Estimates, from a fitted model

ML-estimated band gap E_g [electron-volts]:
BiHoAs<sub>2</sub>O<sub>8</sub>, 3.74
scandium yttrium thallium selenide Sc<sub>0.98</sub>Y<sub>0.02</sub>TlSe<sub>2</sub>, 0.94
Mn<sub>0.96</sub>Zn<sub>0.04</sub>Si<sub>2</sub>O<sub>5</sub>, 5.39
FeGa2.82Al0.18, 0.40
titanium silver oxide Ti<sub>6</sub>Ag<sub>2</sub>O<sub>13</sub>, 2.74
NaAl4InCd2S10, 3.25
HgAg<sub>2</sub>GeTe<sub>4</sub>, 0.39
Nb<sub>3</sub>Tm<sub>2</sub>Ca<sub>2</sub>NaO<sub>13</sub>, 4.17